Output of a DFT surrogate (not first-principles results):

Within ML-DFT (r2SCAN), SrInPt (space group Pnma) is found to have a vib. free energy (100 K) of 9.6 meV per atom.

Within ML-r2SCAN+U, KLi3Ni(C2O4)3 (space group C2/c) is found to have a calculated density of 2.24 g/cm^3.

Within ML-DFT (r2SCAN), Ce2BeGe2 (space group Ibam) is found to have a bulk resistivity times mean free path along the axis where the product is largest of 72 ×10⁻¹⁶ Ω m².

CdSbO2Br (space group Pnma) was studied in ML-DFT (r2SCAN), where its estimated SOC-corrected minimum direct gap equals 2.94 eV.